Estimates for ideal, clean interfaces

When Tb(10$\bar{1}$1) (P6$_{3}$/mmc)/Ga$_{2}$O$_{3}$(100) (C2/m) is calculated with estimated r2SCAN+rVV10 (remark: this method failed a lab check: work of separation), the interfacial work of separation is 2.32 J/m².
When Ti$_{2}$N(111) (P4$_{2}$/mnm)/PdTe$_{2}$(0001) (P$\bar{3}$m1) is calculated with estimated r2SCAN+rVV10, the interfacial work of separation is 2.63 J/m².
We ran estimated r2SCAN+rVV10 on I4/mmm NbGa3(101) on P4/nmm SnO(001) (remark: this method failed a lab check: work of separation) and found that its interfacial work of separation is 0.97 J/m².
We ran estimated r2SCAN+rVV10 on Fm-3m LaMg3(111) on P63/mmc Mg(10-10) and found that its interfacial work of separation is 1.67 J/m².
When HfN(100) (Fm$\bar{3}$m)/ThN(100) (Fm$\bar{3}$m) is calculated with estimated r2SCAN+rVV10, the interfacial work of separation is 1.54 J/m².
When P63/mmc Cd(10-11) on R-3c Zr3O(11-23) is calculated with estimated r2SCAN+rVV10, the interfacial work of separation is 2.68 J/m².
We ran estimated r2SCAN+rVV10 on ZrRu(100) (Pm$\bar{3}$m)/TiAl(001) (P4/mmm) and found that its interfacial work of separation is 5.59 J/m².
When Cu$_{2}$O(110) (Pn$\bar{3}$m)/MnO$_{2}$(100) (P4$_{2}$/mnm) is calculated with estimated r2SCAN+rVV10, the interfacial work of separation is 1.45 J/m².
When Nb$_{5}$N$_{6}$(0001) (P6$_{3}$/mcm)/TaS$_{2}$(0001) (P6$_{3}$/mmc) is calculated with estimated r2SCAN+rVV10, the interfacial work of separation is 2.44 J/m².
When TiAl(101) (P4/mmm)/Ba$_{2}$TiSi$_{2}$O$_{8}$(100) (P4bm) is calculated with estimated r2SCAN+rVV10 (remark: this method failed a lab check: work of separation), the interfacial work of separation is 1.26 J/m².
When P63/mmc BN(0001) on F-43m HoNiSb(110) is calculated with estimated r2SCAN+rVV10, the interfacial work of separation is 0.38 J/m².
We ran estimated r2SCAN+rVV10 on LaZn$_{5}$(0001) (P6/mmm)/SrPd$_{5}$(0001) (P6/mmm) and found that its interfacial work of separation is 4.25 J/m².
We ran estimated r2SCAN+rVV10 on PrHg(111) (Pm$\bar{3}$m)/Au(111) (Fm$\bar{3}$m) and found that its interfacial work of separation is 2.55 J/m².
When Sc$_{2}$O$_{2}$S(0001) (P6$_{3}$/mmc)/ScCl$_{3}$(0001) (R$\bar{3}$) is calculated with estimated r2SCAN+rVV10, the interfacial work of separation is 0.29 J/m².
When Pnma CoB(110) on Pm-3m LaZn(100) is calculated with estimated r2SCAN+rVV10, the interfacial work of separation is 3.77 J/m².
When TaN(10$\bar{1}$0) (P$\bar{6}$2m)/AuBr(001) (P4$_{2}$/ncm) is calculated with estimated r2SCAN+rVV10 (remark: this method failed a lab check: work of separation), the interfacial work of separation is 1.39 J/m².
We ran estimated r2SCAN+rVV10 on Sn(110) (I4$_{1}$/amd)/PtSi(011) (Pnma) and found that its interfacial work of separation is 1.52 J/m².
When P6/mmm ZrB2(10-11) on F-43m InAs(110) is calculated with estimated r2SCAN+rVV10 (remark: this method failed a lab check: work of separation), the interfacial work of separation is 1.65 J/m².
We ran estimated r2SCAN+rVV10 on Fm-3m LaMg3(100) on Pm-3m HfRu(100) and found that its interfacial work of separation is 4.03 J/m².
We ran estimated r2SCAN+rVV10 on KH(100) (Fm$\bar{3}$m)/NaInSe$_{2}$(10$\bar{1}$4) (R$\bar{3}$m) and found that its interfacial work of separation is 0.47 J/m².
We ran estimated r2SCAN+rVV10 on a ζ-Fe2N-type W2C(101)/cubic Rb2PtCl6(111) junction (remark: this method failed a lab check: work of separation) and found that its interfacial work of separation is 1.65 J/m².
We ran estimated r2SCAN+rVV10 on InTaO$_{4}$(010) covered by Pd(001) (remark: this method failed a lab check: a work of adhesion's change between two substrates) and found that its interfacial work of separation is 1.45 J/m².
We ran estimated r2SCAN+rVV10 on GaP(100) (F$\bar{4}$3m)/GaAs(100) (F$\bar{4}$3m) and found that its interfacial work of separation is 2.56 J/m².
We ran estimated r2SCAN+rVV10 on Sr$_{2}$NBr(0001) (R$\bar{3}$m)/KBr(110) (Fm$\bar{3}$m) and found that its interfacial work of separation is 0.47 J/m².